Values estimated by a neural network for known or invented materials (not calculations):

[ML-HSE06] amorphous Si81Al14Mg5 oxide (remark: a learned potential made the glass): estimated Eg (with band tails) = 6.01 eV
[ML-r2SCAN+rVV10] HgCdTe2 (P-4m2), neutral Te vacancy, Te-rich: E_form = 1.84 eV
[ML-r2SCAN+rVV10] CaSnF6(01-12)/SrRuO3(100) interface (remark: this method failed a lab check): W_sep = 1.36 J m-2
[ML-r2SCAN+rVV10] monolayer SnSe2 on AuAl2(111): unrelaxed separation energy per unit area = 2.40 J m-2